a-Fe81C19; ML-r2SCAN meta-GGA (remark: a learned potential made the glass); ΔE_form 0.19 eV atom⁻¹
amorphous B52Si26Ca22 oxide; ML-r2SCAN+rVV10 (remark: a learned potential made the glass); ΔE_form -2.85 eV atom⁻¹
amorphous Si55La28Zr12B5 oxide; ML-r2SCAN+rVV10 (remark: a learned potential made the glass); ΔE_form -3.28 eV atom⁻¹
non-crystalline Sb29Se50S21; ML-r2SCAN+rVV10 (remark: a learned potential made the glass); ΔE_form -0.09 eV atom⁻¹
amorphous Ni77P17B6; ML-r2SCAN meta-GGA (remark: a learned potential made the glass); ΔE_form -0.24 eV atom⁻¹
non-crystalline (La2O3)0.267(ZrO2)0.315(HfO2)0.315(Nb2O5)0.103; ML-r2SCAN+rVV10 (remark: a learned potential made the glass); ΔE_form -3.62 eV atom⁻¹
non-crystalline P8Se92; ML-r2SCAN+rVV10 (remark: a learned potential made the glass); ΔE_form 0.09 eV atom⁻¹
amorphous W58N36Ni6; ML-r2SCAN meta-GGA (remark: a learned potential made the glass); ΔE_form 0.02 eV atom⁻¹